Learned estimates of DFT results for possibly hypothetical materials (not first-principles results):

With ML-r²SCAN, we obtain for the cubic Co1 Ge1 Mn1 Ti1 (110) surface (F4̄3m, no. 216) a valence band maximum below the vacuum level of 4.27 eV.

With ML-r²SCAN, we obtain for a neutral Zr vacancy in Zr3Co2Ga4 (P-6) (Zr-rich) a formation enthalpy of 3.27 eV.

Calculations on triclinic Ag28 Ba21 Gd1 Rh3 Sr21 (P1, no. 1) with ML-r²SCAN yield a shear modulus of elasticity of 10.3 GPa.

Calculations on Al26BP27 (F-43m) with ML-HSE yield a predicted energy band gap of 2.20 eV.

With an ML model of a dielectric-dependent hybrid+SOC, we obtain for the KNbO₃/BiAlO₃ interface grown on Ba₀.₅Sr₀.₅TiO₃(001) (remark: this method failed a lab check) a VBO (KNbO₃ − BiAlO₃) of -0.49 eV.

With ML-r²SCAN, we obtain for the dilute limit of Fe doping in fcc Co a solution enthalpy referenced to the pure solute element of 0.07 eV.

Calculations on crystalline CuTc on amorphous HfO₂, with 7 interfacial O atoms per nm² with ML-r²SCAN (remark: a learned potential made the glass; this method failed a lab check) yield an effective work function of the metal on the dielectric of 5.24 eV.

With ML-HSE, we obtain for orthorhombic K2 O13 Sc2 Si4 Sr1 (Fdd2, no. 43) a high-frequency dielectric constant ε∞ of 2.80.